ML-r²SCAN gives Hf6Lu8O23 (space group Cmm2) a high-frequency relative permittivity of 4.46.
ML-r²SCAN predicts that GaLaO6Te (space group P-31c) has a r2SCAN electronic dielectric constant of 3.67.
ML-r2SCAN and PBEsol+U predicts that GaHo3Te8Ti (space group P21) has a high-frequency relative permittivity of 13.0.
ML-r2SCAN+U and HSE06 gives Ca3Mg6Ni6O18Pt (space group P-1) a high-frequency relative permittivity of 5.09.